Surrogate-model predictions

[surrogate HSE06] monoclinic HfO2, single Ba atom replacing Hf paired with an interstitial C atom at nearest-neighbour distance (remark: shallow levels aren't counted): thermodynamic charge transition level (+2/0) from the valence band = 3.33 eV
[estimated HSE06] α-GaN, first-neighbour pair formed by a single H interstitial and the W_Ga substitutional defect (remark: shallow levels aren't counted): position of the +4/+3 level above the VBM = 0.8 eV
[surrogate HSE06] Hf0.5Zr0.5O2 in hafnia's polar orthorhombic form, with Hf and Zr in alternate (001) planes, vacancy on the Hf sublattice immediately neighbouring substitutional Sb on the Zr site (remark: shallow levels aren't counted): transition level above valence band (+1/0) = 1.4 eV
[estimated HSE06] hexagonal BN, boron atom at an interstitial site paired with a lithium interstitial (remark: shallow levels aren't counted): +1/0 thermodynamic level (from VBM) = 2.48 eV
[ML-estimated HSE06] 4H-SiC, Ca_Si-Ge_Si complex (remark: shallow levels aren't counted): +1/0 ionization level above the VBM = 0.35 eV
[ML-estimated HSE06] 2H-AlN, nearest-neighbour pair of the As-on-Al substitution and Mo occupying one Al site (remark: shallow levels aren't counted): -1/-2 ionization level above the VBM = 5.07 eV
[ML-estimated HSE06] monoclinic ZrO2, single Zr vacancy directly beside the C-on-O substitution (remark: shallow levels aren't counted): E(0/-1) − E_VBM = 3.37 eV
[estimated HSE06] silicon, substitutional magnesium on the silicon sublattice paired with an extra, interstitial cobalt atom (remark: shallow levels aren't counted): +1/0 level relative to the VBM = 0.2 eV
[ML-predicted HSE06] alpha-Al2O3 in R-3c, Ni_Al-Ti_Al complex (remark: shallow levels aren't counted): ε(-3/-4) above the valence band maximum = 8.08 eV